ML-r2SCAN+rVV10 with HSE06 band edges predicts that P63mc BeO(11-20) on R-3c Ga2O3(0001) has a conduction offset (film less substrate) of 4.54 eV.

ML-r2SCAN + SOC gives orthorhombic PdSnS3 in Pbam a valence spin splitting coefficient α of 0.0000 eV Å.

ML-r2SCAN+U and HSE06 gives tetragonal NiRuSbO6 in P42nm a refractive index of 2.54.

ML-r2SCAN+rVV10 gives rhombohedral La8SbGe3Te4 in R-3m a resistivity times mean free path of 50.9 ×10⁻¹⁶ Ω m².